According to ML-r2SCAN+rVV10, amorphous Si92Zr8 oxynitride with 13% N (remark: a learned potential made the glass) has an E_form of -2.71 eV atom⁻¹. According to ML-r2SCAN+rVV10, Al₂O₃-MgO-HfO₂ glass (33.3 mol% MgO and 21.7 mol% HfO₂, balance Al₂O₃) (remark: a learned potential made the glass) has an E_form of -3.27 eV atom⁻¹. According to ML-r2SCAN+rVV10, amorphous Se79B21 oxynitride with 47% N (remark: a learned potential made the glass) has an E_form of -0.71 eV atom⁻¹. According to ML-r2SCAN+rVV10, amorphous Hf97Al3 oxynitride with 41% N (remark: a learned potential made the glass) has an E_form of -2.86 eV atom⁻¹. At the ML-r2SCAN+rVV10 level, SnO₂-ZnO-Ga₂O₃-SiO₂ glass (23.2 mol% ZnO, 17.7 mol% SiO₂ and 10.5 mol% Ga₂O₃, balance SnO₂) (remark: a learned potential made the glass) shows an E_form of -1.96 eV atom⁻¹. According to ML-r2SCAN+rVV10, TeO₂-doped Nb₂O₅ glass (16.5 mol% TeO₂) (remark: a learned potential made the glass) has an E_form of -2.70 eV atom⁻¹. At the ML-r2SCAN+rVV10 level, ZrO₂-Bi₂O₃ glass (29.9 mol% Bi₂O₃, balance ZrO₂) (remark: a learned potential made the glass) shows an E_form of -2.67 eV atom⁻¹. At the ML-r2SCAN+rVV10 level, In₂O₃-SiO₂-B₂O₃ glass (46.2 mol% SiO₂ and 7.7 mol% B₂O₃, balance In₂O₃) (remark: a learned potential made the glass) shows an E_form of -2.24 eV atom⁻¹. According to ML-DFT-r2SCAN, glassy Co₅₈Fe₂₅B₁₂Pb₅ (remark: a learned potential made the glass) has an E_form of 0.10 eV atom⁻¹. At the ML-r2SCAN+rVV10 level, In₂O₃-ZnO-GeO₂ glass (21.8 mol% ZnO and 10.1 mol% GeO₂, balance In₂O₃) (remark: a learned potential made the glass) shows an E_form of -1.75 eV atom⁻¹. At the ML-r2SCAN+rVV10 level, Si₀.₈Lu₀.₂O₀.₄₉N₀.₉₄ glass (remark: a learned potential made the glass) shows an E_form of -1.81 eV atom⁻¹. At the ML-r2SCAN+rVV10 level, amorphous Y40Sb19S41 (remark: a learned potential made the glass) shows an E_form of -1.59 eV atom⁻¹. At the ML-r2SCAN+rVV10 level, Ge₄₈S₂₁Ag₁₇Se₁₄ glass (remark: a learned potential made the glass) shows an E_form of -0.02 eV atom⁻¹. At the ML-r2SCAN+rVV10 level, amorphous Si80Zr14Ta6 oxynitride with 37% N (remark: a learned potential made the glass) shows an E_form of -2.26 eV atom⁻¹. At the ML-r2SCAN+rVV10 level, P₀.₈₈B₀.₁₂O₀.₈₄N₁.₀₃ glass (remark: a learned potential made the glass) shows an E_form of -1.41 eV atom⁻¹. At the ML-DFT-r2SCAN level, glassy W₆₁Pt₃₂Al₇ (remark: a learned potential made the glass) shows an E_form of 0.06 eV atom⁻¹. At the ML-r2SCAN+rVV10 level, amorphous Zn64Pb18Sn18 oxide (remark: a learned potential made the glass) shows an E_form of -1.62 eV atom⁻¹. According to ML-r2SCAN+rVV10, Si₀.₅₃La₀.₃Zr₀.₁₇O₀.₁₉N₁.₁ glass (remark: a learned potential made the glass) has an E_form of -1.70 eV atom⁻¹. According to ML-r2SCAN+rVV10, amorphous Al23Ge26Te51 (remark: a learned potential made the glass) has an E_form of -0.17 eV atom⁻¹. At the ML-r2SCAN+rVV10 level, Sn₀.₆₈In₀.₂₅Zn₀.₀₇O₁.₈₀₅ glass (remark: a learned potential made the glass) shows an E_form of -1.75 eV atom⁻¹. At the ML-r2SCAN+rVV10 level, amorphous Ta74Ti18Si8 oxide (remark: a learned potential made the glass) shows an E_form of -3.06 eV atom⁻¹. At the ML-r2SCAN+rVV10 level, Se₆₆Sb₂₅Te₉ glass (remark: a learned potential made the glass) shows an E_form of -0.07 eV atom⁻¹. At the ML-DFT-r2SCAN level, glassy Fe₆₉B₁₇Ti₇Al₇ (remark: a learned potential made the glass) shows an E_form of -0.02 eV atom⁻¹. At the ML-r2SCAN+rVV10 level, WO₃-doped TeO₂ glass (23 mol% WO₃) (remark: a learned potential made the glass) shows an E_form of -1.40 eV atom⁻¹.